compound & theory & remark & ΔE_f [eV atom⁻¹] \\
\hline
amorphous HfO2-TeO2 (molar ratio 67:33) & ML-r2SCAN+rVV10 & a learned potential made the glass & -2.84 \\